Surrogate-model predictions

formula  space group  system  theory  migration barrier [eV]
4H-CSi  P6₃mc  vacancy-assisted diffusion of substitutional Bi on C sites, q = -2  ML-r²SCAN  4.18